ML-r2SCAN gives Cu1 Li6 Pt2 [R-3m, No. 166] a plasma frequency of 5.0 eV.

ML-r2SCAN predicts that YPd8Ag2 [C2/m] has a plasma frequency of 3.5 eV.

ML-r2SCAN gives C2 Mn1 Nb6 Ru1 Ta4 [P-3c1, No. 165] a plasma frequency of 2.8 eV.

ML-r2SCAN+rVV10 gives I3 Rh5 Sb5 [C2/m, No. 12] a plasma frequency of 2.1 eV.

ML-r2SCAN gives Hf2NiAg3 [P4mm] a plasma frequency of 3.3 eV.

ML-r2SCAN+rVV10 gives B18 Ba5 [P4/mmm, No. 123] a plasma frequency of 1.7 eV.

ML-r2SCAN predicts that In3 Mg6 Sr2 [P-62m, No. 189] has a plasma frequency of 3.7 eV.

ML-r2SCAN predicts that Sr7La4HoAl4 [C2/c] has a plasma frequency of 1.3 eV.

ML-r2SCAN gives Hf3 Ir4 Nb1 [Pmmm, No. 47] a plasma frequency of 5.3 eV.

ML-r2SCAN predicts that Cu3 Rh7 [C2/m, No. 12] has a plasma frequency of 4.2 eV.

ML-r2SCAN predicts that Bi1 Lu5 Pd2 [I4/mcm, No. 140] has a plasma frequency of 2.2 eV.

ML-r2SCAN gives Au4In4Cu [I4/mmm] a plasma frequency of 7.5 eV.

ML-r2SCAN predicts that Bi1 Mn2 Pd6 [C2/m, No. 12] has a plasma frequency of 3.6 eV.

ML-r2SCAN gives Mo2 Pt1 Re1 [I4/mmm, No. 139] a plasma frequency of 6.6 eV.

ML-r2SCAN predicts that Pb3 S2 Ta1 Y6 [C2/m, No. 12] has a plasma frequency of 2.2 eV.

ML-r2SCAN gives Ge4 Li4 Mg2 Pm1 [I4/mmm, No. 139] an intraband plasma energy at the r2SCAN level of 3.4 eV.

ML-r2SCAN gives Co2 Fe9 Sb1 [P4/mmm, No. 123] a plasma frequency of 4.4 eV.

ML-r2SCAN predicts that Mo5 Ru5 Sc2 W8 [Ia-3, No. 206] has a plasma frequency of 3.1 eV.

ML-r2SCAN+rVV10, from the Fermi surface gives Au11 Ga20 Ni1 [P4/mmm, No. 123] an average plasma frequency of 6.2 eV.

ML-r2SCAN gives Al1 Ge4 Mn3 Y2 [P-4m2, No. 115] a plasma frequency of 1.9 eV.

ML-r2SCAN predicts that Al12 Fe1 Mo2 Ru3 Zn1 [I-43m, No. 217] has a plasma frequency of 1.7 eV.

ML-r2SCAN predicts that Ir5 Si3 Zr2 [Cmc21, No. 36] has an intraband plasma energy at the r2SCAN level of 2.0 eV.

ML-r2SCAN predicts that Ag2 La1 Zn5 [Immm, No. 71] has a plasma frequency of 5.4 eV.

ML-r2SCAN gives Ir1 Mn3 Nb2 [P63/mmc, No. 194] a plasma frequency of 1.7 eV.